Estimated by a model fitted to DFT

beta-Ga2O3, tungsten dopant on a gallium site next to a germanium dopant on a gallium site
functional: ML-HSE06
association energy for (Ge_Ga-W_Ga)^{3+} from Ge_Ga^{1+} + W_Ga^{2+} (positive if bound): -0.7 eV

bulk 2H-S2W, interstitial molybdenum (Mo_i) diffusion, q=+2
functional: ML-predicted r²SCAN
migration barrier: 1.2 eV

m-HfO2, interstitial copper next to an aluminum dopant on a hafnium site
functional: estimated HSE06
remark: shallow levels aren't counted
transition level (0/2−) above Ev: 5.15 eV

wurtzite AlN [P6_3mc], magnesium dopant on an aluminum site next to a chlorine dopant on a nitrogen site
functional: ML-HSE06
association energy for neutral defects (positive if bound): 5.16 eV

bixbyite O3Sc2, migration of the Ni_Sc–Vac_Sc pair, q=-2
functional: ML-predicted r²SCAN
migration barrier: 2.48 eV

bixbyite In2O3 [Ia-3], As on In's site next to Be on In's site
functional: ML-HSE06
association energy for (As_In-Be_In)^{1+} from As_In^{2+} + Be_In^{1-} (positive if bound): 1.09 eV

CuAu-I ordered In0.5Ga0.5As [P-4m2], beryllium dopant on a gallium site next to a silver dopant on a gallium site, an ordered alloy
functional: ML-estimated HSE06
remark: shallow levels aren't counted
double acceptor level (1−/2−) above Ev: 0.34 eV

zinc-blende SiGe [F-43m], C on Si's site next to interstitial N, an ordered alloy
functional: ML-estimated HSE06
association energy for neutral defects (positive if bound): 0.83 eV

hexagonal La2O3, interstitial carbon (C_i) diffusion, q=0
functional: ML-predicted r²SCAN
migration barrier: 1.55 eV

cubic AsB, interstitial fluorine next to a carbon dopant on an arsenic site
functional: estimated HSE06
remark: shallow levels aren't counted
transition level (0/2−) above Ev: 1.3 eV

4H-CSi [P6_3mc], interstitial nitrogen next to an aluminum dopant on a silicon site
functional: ML-HSE06
remark: shallow levels aren't counted
double acceptor level (1−/2−) above Ev: 2.65 eV

tetragonal O3SrTi [I4/mcm], interstitial chromium next to an aluminum dopant on a titanium site
functional: ML-HSE06
remark: shallow levels aren't counted
acceptor level (0/1−) below Ec: 0.12 eV

wurtzite OZn [P6_3mc], sulfur dopant on an oxygen site next to a beryllium dopant on a zinc site
functional: estimated HSE06
remark: shallow levels aren't counted
double donor level (2+/1+) above Ev: 0.21 eV

rock-salt MgO, potassium dopant on a magnesium site next to a hafnium dopant on a magnesium site
functional: ML-HSE06
association energy for EF at the CBM (positive if bound): 0.2 eV

ordered Hf0.5Zr0.5O2 [Pc], hafnium vacancy defect next to a strontium dopant on a zirconium site, an ordered alloy
functional: ML-estimated HSE06
association energy for neutral defects (positive if bound): 1.84 eV

rhombohedral perovskite AlLaO3, interstitial copper next to a magnesium dopant on an aluminum site
functional: ML-estimated HSE06
association energy for neutral defects (positive if bound): 5.26 eV

zinc-blende GaAs [F-43m], K on Ga's site next to Mn on Ga's site
functional: ML-estimated HSE06
remark: shallow levels aren't counted
triple acceptor level (2−/3−) above Ev: 1.17 eV

zinc-blende InP [F-43m], indium vacancy defect next to a gallium dopant on a phosphorus site
functional: surrogate HSE06
association energy for neutral defects (positive if bound): 2.6 eV

zinc-blende ZnSe [F-43m], Ge on Zn's site next to interstitial Cu
functional: ML-predicted HSE06
remark: shallow levels aren't counted
donor level (1+/0) above Ev: 2.32 eV

monoclinic O2Zr, interstitial strontium (Sr_i) diffusion, q=+2
functional: estimated r²SCAN
migration barrier: 2.21 eV

alpha-Al2O3, interstitial nitrogen next to interstitial manganese
functional: ML-HSE06
remark: shallow levels aren't counted
triple donor level (3+/2+) above Ev: 1.62 eV

diamond-cubic Ge [Fd-3m], B on Ge's site next to interstitial Cr
functional: surrogate HSE06
association energy for (B_Ge-Cr_i)^{1+} from B_Ge^{1-} + Cr_i^{2+} (positive if bound): 0.63 eV

diamond cubic Si [Fd-3m], interstitial potassium next to interstitial cobalt
functional: estimated HSE06
association energy for EF at the VBM (positive if bound): -0.21 eV

indium gallium zinc oxide InGaZnO4 [P2/m], tin dopant on a gallium site next to a silver dopant on an indium site, an ordered alloy
functional: ML-estimated HSE06
association energy for (Ag_In-Sn_Ga)^{0} from Ag_In^{1-} + Sn_Ga^{1+} (positive if bound): 0.42 eV